Formula; Space group; Theory; Spectral width of the indefinite-permittivity range [eV]
HfSrAs₂; P4/mmm; ML-r2SCAN meta-GGA; 0.000
Ba4ScInAl5; P-6m2; ML-r2SCAN meta-GGA; 0.000
CsZr2Mn7As11; P-1; ML-r2SCAN meta-GGA; 0.000
Ti5ZnAl2; I4/mmm; ML-r2SCAN meta-GGA; 0.000
V₄AlN₂Ga; P6̄m2; ML-r2SCAN meta-GGA; 0.000
YCa₂PbS₄; P4/mmm; ML-r2SCAN meta-GGA; 0.948
Au₂Sn₆Mg₂La₃Sr; R3̄m; ML-r2SCAN meta-GGA; 0.000
Ba₂GeRh₂Au; Pnma; ML-r2SCAN meta-GGA; 0.000
Ba2Au3Pd6; P-62m; ML-r2SCAN meta-GGA; 0.000
Ru₂I₃F₃; Pm; ML-r2SCAN+rVV10; 0.077
Ca2CuAu3Si4; P4/nmm; ML-r2SCAN meta-GGA; 0.000
GaPdMg₂; Fmmm; ML-r2SCAN meta-GGA; 0.000